Machine-learning estimates, not calculations

At the ML-estimated r2SCAN+rVV10 level, TaMoN (001) [P4/nmm] with a Sc<sub>5</sub>Ge<sub>3</sub> (10-10) [P6<sub>3</sub>/mcm] overlayer shows an interface separation energy of 2.2 J/m².
According to ML-estimated r2SCAN+rVV10, copper dialuminide (110) [I4/mcm] with a Nb<sub>3</sub>Te (111) [Pm-3n] overlayer has an interface separation energy of 3.3 J/m².
According to ML-estimated r2SCAN+rVV10, barium orthovanadate (0001) [R-3m] with a sodium bromide (100) [Fm-3m] overlayer has an interface separation energy of 0.3 J/m².
At the ML-estimated r2SCAN+rVV10 level, silicon (111) [Fd-3m] with a vanadium diboride (10-11) [P6/mmm] overlayer (remark: this method failed a lab check: work of separation) shows an interface separation energy of 2.4 J/m².